Approximate values from a learned model (not calculations)

BC₉N₂Br₂Cl₅F₂ (space group P1̄, no. 2)
functional: ML-r²SCAN+rVV10
predicted electronic band gap: 1.8 eV

KAgZrSeS2 (space group P21/m), temperature: 300
functional: ML-r²SCAN+rVV10
directionally averaged lattice thermal conductivity κ_l at 300 K for a monoisotopic composition (Peierls–Boltzmann equation, r2SCAN): 1.3 W/m·K

P4₂/mnm MgF₂(110)/Pnma GeSe(100)
functional: ML-r²SCAN+rVV10 with HSE06 band edges
valence band step from GeSe to MgF₂: -6.4 eV

Cs₂Cd₃Te₄ (cesium cadmium telluride) (space group Pnma, no. 62), (100) face
functional: ML-r²SCAN+rVV10
surface energy σ: 0.3 J m-2

InPO4 (space group P3121)
functional: ML-HSE06 with spin-orbit coupling where it matters, over all directions
electron effective mass m*: 0.5 m0

MgSiO₃ (space group C2/c, no. 15), hydrogen at an interstitial site
functional: an ML model of the study of a defect (r²SCAN, against HSE06's band edges)
remark: further charges may be stable
mid-gap defect formation energy in the most favourable chemical-potential limit: 1.4 eV

CuGa₂/InP(001) interface
functional: ML-r2SCAN meta-GGA
interfacial energy σ: 0.6 J m-2

stack with a mixed oxide of bismuth (75%) and cesium (25%) between amorphous SiO₂ and amorphous HfO₂
functional: ML-r2SCAN meta-GGA
remark: a learned potential made the glass; this method failed a lab check; the HfO2 is largely crystalline
threshold voltage shift ΔV_th: -1.21 V

Sc₃₀BeIn₄CBi₁₈ (space group P3̄1m, no. 162)
functional: ML-r2SCAN meta-GGA
formation energy from the elements: -0.7 eV atom⁻¹

Fm3̄m InTe(110) contact on P3₁21 Se(101̄0)
functional: ML-r²SCAN+rVV10 with HSE06 band edges
remark: this method failed a lab check
electron Schottky barrier: 0.7 eV

AlInCu₂Se₂Te₂ (space group P1, no. 1)
functional: ML-HSE06 hybrid DFT
formation energy from the elements: -0.6 eV atom⁻¹

Pm3̄m LaCd(110)/Fm3̄m Na₂Te(110) stack
functional: ML-r²SCAN+rVV10
remark: this method failed a lab check
interface separation energy: 0.8 J m-2

Ru(0001) on Ga2O3(100) (β-gallia structure)
functional: ML-r²SCAN+rVV10 with HSE06 band edges
electron Schottky barrier: 0.6 eV

Au (space group P6₃/mmc, no. 194), dilute Cu impurity
functional: ML-r2SCAN meta-GGA
solution energy relative to the elemental solute: 0.1 eV

Mo2BCl8 (space group P-1)
functional: ML-r²SCAN+U+rVV10
remark: without LO-TO splitting
highest Γ-point phonon frequency: 787 cm⁻¹

a-Si₂₇.₃Al₁₄.₁O₂₄.₆N₃₄
functional: ML-r2SCAN meta-GGA
remark: a learned potential made the glass
static k value: 8